# Predictions of a model fitted to DFT for possibly hypothetical materials (not simulated directly)

| formula | space group | functional | result |
|---|---|---|---|
| trigonal Ca3Al2Ag2Sb4 | P-3m1, No. 164 | ML-r2SCAN meta-GGA | cohesion energy 3.35 eV/atom |
| orthorhombic Pd8AuSn2 | Immm, No. 71 | ML-r2SCAN meta-GGA | reflectivity at 650 nm 64.0 % |